Machine-learning estimates, not calculations

When beryllium in an interstitial position neighboring a carbon-on-oxygen substitution in ferroelectric orthorhombic hafnium dioxide is calculated with surrogate DFT-HSE06 (remark: shallow levels aren't counted), the (2+/0) thermodynamic transition level above the valence band edge is 2.54 eV.
When a vanadium-on-silicon substitution neighboring a titanium-on-carbon substitution in 4H-carborundum [P63mc, hexagonal] is calculated with ML-predicted DFT-HSE06, the pair binding energy for (Ti_C-vanadium_Si)⁰ formed from Ti_C⁰ + vanadium_Si⁰ (positive = bound) is 0.8 eV.